glassy Si₀.₄₃Y₀.₃₉Sc₀.₁₂Mg₀.₀₆O₁.₃₇₆N₀.₂₀₆; ML-DFT (r2SCAN) (remark: a learned potential made the glass); predicted Eg including tail states 3.8 eV
amorphous Si73Mg27 oxide; ML-hybrid DFT (HSE06) (remark: a learned potential made the glass); predicted Eg including tail states 5.6 eV
glassy Si₀.₇₈Sc₀.₂₂O₁.₃₉₈N₀.₃₂₈; ML-DFT (r2SCAN) (remark: a learned potential made the glass); predicted Eg including tail states 3.4 eV
glassy Si₀.₆₇Mg₀.₂₄Ti₀.₀₉O₁.₃₀₂N₀.₃₀₅; ML-hybrid DFT (HSE06) (remark: a learned potential made the glass); predicted Eg including tail states 3.6 eV
amorphous As35Sb19Ge15Se24Te7; ML-r2SCAN+D3 (remark: a learned potential made the glass); predicted gap without tail states 1.2 eV
glassy As₂₂S₇₈; ML-hybrid DFT (HSE06) (remark: a learned potential made the glass); predicted gap without tail states 2.9 eV
glassy 30.7Ta₂O₅-26.8Al₂O₃-34.6SiO₂-7.9SrO (mol%); ML-hybrid DFT (HSE06) (remark: a learned potential made the glass); predicted Eg including tail states 5.0 eV
glassy Mg₀.₅₅Si₀.₃₇Ta₀.₀₈O₁.₀₆₅N₀.₂₈₃; ML-hybrid DFT (HSE06) (remark: a learned potential made the glass); predicted Eg including tail states 4.3 eV
glassy La₀.₅₉Si₀.₄₁O₀.₈₅₃N₀.₅₆₈; ML-DFT (r2SCAN) (remark: a learned potential made the glass); predicted Eg including tail states 2.9 eV
glassy Si₀.₇₄Ta₀.₂₆O₁.₉₇₄N₀.₁₀₄; ML-DFT (r2SCAN) (remark: a learned potential made the glass); predicted Eg including tail states 3.3 eV
glassy Ga₁₆As₈Te₆₁Se₁₅; ML-hybrid DFT (HSE06) (remark: a learned potential made the glass); predicted gap without tail states 1.3 eV
amorphous Si86Mg14 oxynitride with 36% N; ML-hybrid DFT (HSE06) (remark: a learned potential made the glass); predicted Eg including tail states 4.5 eV
amorphous Si58Ti42 oxynitride with 12% N; ML-hybrid DFT (HSE06) (remark: a learned potential made the glass); predicted Eg including tail states 3.5 eV
amorphous Si57Y43 oxynitride with 37% N; ML-hybrid DFT (HSE06) (remark: a learned potential made the glass); predicted Eg including tail states 4.4 eV
glassy As₁₆Ge₁₅Ga₄Se₆₅; ML-r2SCAN+D3 (remark: a learned potential made the glass); predicted gap without tail states 1.7 eV
glassy Si₀.₆₆Mg₀.₃₄O₁.₂₄₉N₀.₂₇₄; ML-DFT (r2SCAN) (remark: a learned potential made the glass); predicted Eg including tail states 3.6 eV